Properties predicted by machine learning for real and hypothetical materials.

Calculations on cubic SeBaAl4 (space group F-43m) with ML-r²SCAN yield an elastic shear modulus of 27.3 GPa. Calculations on the (20-21) surface plane of hexagonal Ba8Ti5Mn15In9Ag3 (space group P-6m2) with ML-r²SCAN+rVV10 yield a surface formation energy of 0.96 J/m2. Calculations on the F_Se defect in orthorhombic Zn9Cd6Te2Se3S10 (space group Fdd2) with ML-HSE (remark: further charges may be stable) yield an E(0/+1) - E_VBM of 1.65 eV. With ML-GGA-PBEsol, we obtain for the (3 3 1) surface plane of orthorhombic MgTi8 (space group Cmcm) a vacuum work function of 3.77 eV. Calculations on the (10-1) surface of MgZrTe3 (space group C2/m) with ML-RPBE yield an OH adsorption energy (RPBE) of 0.07 eV. Calculations on P-3m1 ZrSe2(0001) on Pnnm RuSb2(010) with ML-r²SCAN+rVV10 with HSE06 band edges yield a valence band offset ΔEv (positive if lower in RuSb2) of -0.01 eV. With ML-HSE, we obtain for S on Cl's site in RbZn2(BO3)Cl2 (space group R32) (remark: further charges may be stable) an E(-1/0) - E_VBM of 3.03 eV. With ML-r²SCAN+rVV10 with HSE06 band edges, we obtain for B6As(10-11) with a cubic La(100) overlayer (remark: this method failed a lab check) a barrier height ΦBn of 1.18 eV. With ML-r²SCAN, we obtain for tetragonal SrZnF4 (space group I41/a) a conduction-band effective mass of 0.57 mₑ. Calculations on the NaCl(100)/ZnSnAs2(100) heterointerface with ML-r²SCAN+rVV10 with HSE06 band edges yield a valence band offset ΔEv (positive if lower in ZnSnAs2) of -3.03 eV. With ML-r²SCAN+rVV10, we obtain for monoclinic calcium magnesium dioxide (CaMgO2) (space group C2/m) an elastic shear modulus of 90 GPa. Calculations on tetragonal Rb6CoSn5F23 (space group P4mm) with ML-r²SCAN+U yield a K0 of 33.3 GPa. With ML-r²SCAN with HSE06's shift, we obtain for amorphous WO3-ZrO2-HfO2 (molar ratio 42:29:29) (remark: a learned potential made the glass; this method failed a lab check) a predicted Tauc band gap of 4.19 eV. Calculations on amorphous Mg25Si65S10 with ML-r²SCAN with HSE06's shift (remark: a learned potential made the glass; this method failed a lab check) yield a predicted Tauc band gap of 1.73 eV. Calculations on the (111) surface of Ni4PtCu (space group Amm2) with ML-r²SCAN yield a surface formation energy of 1.96 J/m2. Calculations on the junction between In0.6875Al0.0625Ga0.25As and InP on a (001) GaSb substrate with ML-HSE06 with spin–orbit coupling (remark: this method failed a lab check) yield a valence band offset ΔEv (positive if lower in InP) of 0.30 eV. Calculations on amorphous Zn63Si22Ge15 oxide with ML-r²SCAN+rVV10 (remark: a learned potential made the glass) yield a material density of 4.50 g/cm³. Calculations on the Sb_In defect in hexagonal indium monoantimonide (InSb) (space group P63mc) with ML-HSE (remark: further charges may be stable) yield an E(0/+1) - E_VBM of 0.37 eV. With ML-r²SCAN+rVV10 with HSE06 band edges, we obtain for Al(001) on Na2O(111) (antifluorite structure) a barrier height ΦBn of 2.53 eV. Calculations on the (2 0 -3) surface plane of monoclinic Rh4Pd2In5 (space group P2/m) with ML-r²SCAN yield a vacuum work function of 4.59 eV. Calculations on amorphous Si42Ge33Se13S12 with ML-r²SCAN+rVV10 (remark: a learned potential made the glass) yield a modulus of elasticity in tension of 71 GPa. With ML-r²SCAN, we obtain for cubic MnCu4PRu13Au2 (space group Pm-3m) a predicted bandgap of 0.00 eV. With ML-HSE06 with spin–orbit coupling, we obtain for the junction between InAsSb (62.5% Sb) and CdMgSe (68.75% Cd) on a (001) InP substrate (remark: this method failed a lab check) a conduction band offset ΔEc (positive if lower in InAs0.375Sb0.625) of 0.10 eV. With ML-r²SCAN, we obtain for tetragonal Ba2CBi (space group I-42d) (remark: without LO-TO splitting) a highest-frequency Γ mode without LO–TO splitting of 1040 cm-1.